Estimates, from a fitted model

# ML-estimated band gap [eV]; ML-estimated bulk modulus [GPa]; ML-estimated formation energy [eV/at.]; ML-estimated Hill shear modulus [GPa]
Mg0.5Ba0.5Mo2O7 3.29 46.8 -2.3 25.1
Cd5BaS6 2.49 53 -1.0 19.2
Ge2Sb2SeS4 1.51 32.4 -0.33 18.0
LaWO2Cl0.75Br0.25 1.84 73 -2.6 38.3
AlTm3Cs3P5 1.45 34.2 -1.1 18.0